# Properties predicted by machine learning for real and hypothetical materials

formula & space group & method & remark & result \\
\hline
Ga$_{6}$Ta$_{18}$Sc$_{4}$Zr$_{2}$Hf$_{27}$As$_{7}$ & P4mm & ML-r2SCAN meta-GGA & - & E 172 GPa \\
Pd$_{3}$BaAs & P4/nmm & ML-r2SCAN meta-GGA & - & reflectance trough wavelength 509 nm \\
ThSi4 & P4/mbm & ML-r2SCAN meta-GGA & - & ρλ figure of merit along the worst transport axis 16.2 ×10⁻¹⁶ Ω m² \\
V$_{7}$ZnO$_{16}$ & Pm & ML-r2SCAN meta-GGA & - & plasmonic FOM (−Re ε/Im ε) at 633 nm 0.00 \\
LiTlBrI & P21/m & ML-r2SCAN+rVV10 & - & E$_{coh}$ 2.89 eV per atom \\
Cs3RuF7 & P4/mbm & ML-r2SCAN+U & - & predicted minimum direct band gap 1.12 eV \\
59.2SnO$_{2}$–29.1SiO$_{2}$–11.7B$_{2}$O$_{3}$ glass (mol%) & - & ML-r2SCAN with HSE06's shift & a learned potential made the glass; this method failed a lab check & optical constant n at 633 nm 1.788 \\
C$_{6}$H$_{15}$NO$_{4}$ & C2 & ML-r2SCAN+rVV10 shifted to the HSE06 gap & - & constringence 70 \\
HfAl$_{3}$B$_{4}$O$_{12}$ & R32 & ML-r2SCAN meta-GGA & - & elastic stiffness C11 430 GPa \\
AuRu$_{2}$SnTi$_{2}$ & Imm2 & ML-r2SCAN+rVV10 & - & energy by which FM order is favored over the best competing order 1 meV per magnetic atom \\
AlNi$_{3}$Y$_{2}$ & P6$_{3}$/mmc & ML-r2SCAN meta-GGA & - & optical absorption per unit volume of a small spherical particle in water between 400 and 700 nm 15.4 μm²/μm³ \\
Na$_{2}$CdMo$_{2}$O$_{8}$ & C2/c & ML-r2SCAN meta-GGA & - & below-bandgap Fresnel reflectance 0.090 \\